Surrogate-model predictions

At the ML-predicted r²SCAN+rVV10 level, a film of ZrGe$_2$(010) on MgGeN$_2$(010) (remark: this method failed a lab check: work of separation) shows a work of separation of 2.68 J/m². According to ML-predicted r²SCAN+rVV10, I-4 Ti3Ge(101) on Pna21 MgGeN2(010) (remark: this method failed a lab check: work of separation) has a work of separation of 3.2 J/m². At the ML-predicted r²SCAN+rVV10 level, a film of LaCd(100) on CuAl$_2$(101) shows a work of separation of 2.47 J/m². According to ML-predicted r²SCAN+rVV10, a film of PdAs$_2$(110) on RbLuS$_2$(10$\bar{1}$4) (remark: this method failed a lab check: work of separation) has a work of separation of 0.58 J/m². At the ML-predicted r²SCAN+rVV10 level, Pm-3m NbIr3(110) on Fm-3m LaTe(100) shows a work of separation of 2.86 J/m². At the ML-predicted r²SCAN+rVV10 level, the Ta-ended TaN(10$\bar{1}$1) (tungsten carbide type)/Al(111) interface (remark: this method has passed no lab check, and failed one on pairs that react) shows a work of separation of 3.41 J/m². According to ML-predicted r²SCAN+rVV10, a film of BaAg$_2$(112) on SrBiO$_3$(10$\bar{1}$) (remark: this method failed a lab check: work of separation) has a work of separation of 2.08 J/m². According to ML-predicted r²SCAN+rVV10, Pnma Ni2Si(100) on Pm-3m Ca3BiN(110) (remark: this method failed a lab check: work of separation) has a work of separation of 2.08 J/m². According to ML-predicted r²SCAN+rVV10, a film of Zr(0001) on Ti(0001) has a work of separation of 3.9 J/m². At the ML-predicted r²SCAN+rVV10 level, a film of Nb(110) on V$_5$Si$_3$(100) shows a work of separation of 4.4 J/m². At the ML-predicted r²SCAN+rVV10 level, a film of KErS$_2$(0001) on SnF$_4$(001) shows a work of separation of 0.34 J/m². At the ML-predicted r²SCAN+rVV10 level, a film of TiGe$_2$(010) on Fe$_2$O$_3$(0001) (remark: this method failed a lab check: work of separation) shows a work of separation of 1.84 J/m². At the ML-predicted r²SCAN+rVV10 level, P63/mmc Be(10-11) on Pm-3m YZn(110) shows a work of separation of 2.62 J/m². At the ML-predicted r²SCAN+rVV10 level, a film of TaSi$_2$(0001) on K$_3$P(0001) (remark: this method failed a lab check: work of separation) shows a work of separation of 0.62 J/m². At the ML-predicted r²SCAN+rVV10 level, a film of Mo$_3$B$_2$(201) on Ni$_3$Sn$_4$(001) shows a work of separation of 2.81 J/m². According to ML-predicted r²SCAN+rVV10, the delafossite-type PtCoO$_2$(01$\bar{1}$2)/Sb(0001) interface (remark: this method has passed no lab check, and failed one on pairs that react) has a work of separation of 0.87 J/m². At the ML-predicted r²SCAN+rVV10 level, a film of NbRu(110) on Sc$_2$C(01$\bar{1}$1) shows a work of separation of 3.36 J/m². According to ML-predicted r²SCAN+rVV10, a film of monoclinic MoTe$_2$(001) on B$_6$As(01$\bar{1}$2) (remark: this method failed a lab check: work of separation) has a work of separation of 0.67 J/m². At the ML-predicted r²SCAN+rVV10 level, a film of CuBr(110) on MgAl$_2$O$_4$(100) shows a work of separation of 0.65 J/m². At the ML-predicted r²SCAN+rVV10 level, the rutile-type RuO$_2$(101)/CuPd(110) interface (remark: this method has passed no lab check, and failed one on pairs that react) shows a work of separation of 1.9 J/m². At the ML-predicted r²SCAN+rVV10 level, a film of LaZn$_5$(10$\bar{1}$0) on Pm(0001) shows a work of separation of 2.54 J/m². At the ML-predicted r²SCAN+rVV10 level, a film of Cs$_2$O(0001) on rhombohedral MoS$_2$(0001) shows a work of separation of 0.4 J/m². According to ML-predicted r²SCAN+rVV10, the rock salt-type TiC(001)/Au(001) interface (remark: this method has passed no lab check, and failed one on pairs that react) has a work of separation of 1.86 J/m². According to ML-predicted r²SCAN+rVV10, a film of Ag$_2$F(01$\bar{1}$1) on NaI(110) (remark: this method failed a lab check: work of separation) has a work of separation of 0.9 J/m².